{"compound": "InGaAs (In content 25%)/InAlAs (In content 50%) on a (001) GaAs substrate", "method": "ML-HSE06 + spin-orbit coupling", "remark": "this method failed a lab check", "electron barrier from In0.25Ga0.75As into In0.5Al0.5As [eV]": 0.36}
{"compound": "SiGe (Ge content 25%)/SiGe (Ge content 65.625%) on a (001) Si substrate", "method": "ML-HSE06 + spin-orbit coupling", "remark": "this method failed a lab check", "electron barrier from Si0.75Ge0.25 into Si0.34375Ge0.65625 [eV]": 0.16}
{"compound": "In0.0625Al0.9375As0.4375Sb0.5625/InP on a (001) InP substrate", "method": "ML-HSE06 + spin-orbit coupling", "remark": "this method failed a lab check", "electron barrier from In0.0625Al0.9375As0.4375Sb0.5625 into InP [eV]": -0.63}
{"compound": "ZnO/AlGaN (Al content 12.5%) on a (0001) GaN substrate", "method": "ML-HSE06 + spin-orbit coupling", "remark": "this method failed a lab check", "electron barrier from ZnO into Al0.125Ga0.875N [eV]": 0.51}
{"compound": "In0.5Ga0.5As0.4375P0.5625/GaAs on a (001) GaAs substrate", "method": "ML-HSE06 + spin-orbit coupling", "remark": "this method failed a lab check", "electron barrier from In0.5Ga0.5As0.4375P0.5625 into GaAs [eV]": 0.07}
{"compound": "InGaAs (In content 56.25%)/SiGe (Ge content 87.5%) on a (001) InP substrate", "method": "ML-HSE06 + spin-orbit coupling", "remark": "this method failed a lab check", "electron barrier from In0.5625Ga0.4375As into Si0.125Ge0.875 [eV]": 0.20}
{"compound": "In0.125Ga0.875As0.6875P0.3125/GaPSb (Sb content 50%) on a (001) Al0.3125Ga0.6875As substrate", "method": "ML-HSE06 + spin-orbit coupling", "remark": "this method failed a lab check", "electron barrier from In0.125Ga0.875As0.6875P0.3125 into GaP0.5Sb0.5 [eV]": 0.31}
{"compound": "In0.5Ga0.5As/Hg0.1875Zn0.8125S0.5Se0.5 on In0.375Al0.625As(001)", "method": "ML-HSE06 + spin-orbit coupling", "remark": "this method failed a lab check", "electron barrier from In0.5Ga0.5As into Hg0.1875Zn0.8125S0.5Se0.5 [eV]": 0.26}